Surrogate-model predictions

Q: What does surrogate r2SCAN+rVV10 give for a film of Fm-3m Ag(100) on P6222 NbSi2(0001)?
A: The interfacial work of separation is 2.29 J/m^2.

Task: estimate the surrogate r2SCAN+rVV10 result for a film of F-43m CdTe(111)A on P4/nmm LaCuOS(101).
Answer: interfacial work of separation 0.68 J/m^2

Task: estimate the surrogate r2SCAN+rVV10 result for a film of Fd-3m LuIr2(110) on P4/nmm ZrS(001).
Answer: interfacial work of separation 2.56 J/m^2

Q: What does surrogate r2SCAN+rVV10 give for a film of Pnma HfSi(001) on P63/mmc TlInS2(0001) (remark: this method failed a lab check: work of separation)?
A: The interfacial work of separation is 1.19 J/m^2.

Task: estimate the surrogate r2SCAN+rVV10 result for Fd-3m MgCu2(100) on Pnma Nb2C(100).
Answer: interfacial work of separation 3.39 J/m^2

Task: estimate the surrogate r2SCAN+rVV10 result for a film of Fd-3m YNi2(110) on Ima2 Ca2Al2O5(010) (remark: this method failed a lab check: work of separation).
Answer: interfacial work of separation 2.1 J/m^2

Task: estimate the surrogate r2SCAN+rVV10 result for a film of P4/mmm CoPt(100) on P-1 HfZrO4(001) [baddeleyite (001)] (remark: this method failed a lab check: work of separation).
Answer: interfacial work of separation 1.97 J/m^2

Task: estimate the surrogate r2SCAN+rVV10 result for a film of P63mc CuI(10-10) on P42/nmc HfO2(101).
Answer: interfacial work of separation 0.4 J/m^2